Estimates for ideal, clean interfaces

{"compound": "tetragonal Ta2B(101)/orthorhombic BiNbO4(010) stack", "method": "ML-estimated r2SCAN+rVV10", "remark": "this method failed a lab check: work of separation", "work of separation per unit area [J/m2]": 2.63}
{"compound": "hexagonal Zr3Al3C5(0001)/orthorhombic BiTi8O7(010) stack", "method": "ML-estimated r2SCAN+rVV10", "work of separation per unit area [J/m2]": 2.13}
{"compound": "Fm-3m GeTe(100) on P4/nmm LaOCl(001)", "method": "ML-estimated r2SCAN+rVV10", "work of separation per unit area [J/m2]": 0.44}
{"compound": "cubic Co2MnSi(110)/orthorhombic FeSe2(010) stack", "method": "ML-estimated r2SCAN+rVV10", "remark": "this method failed a lab check: work of separation", "work of separation per unit area [J/m2]": 1.9}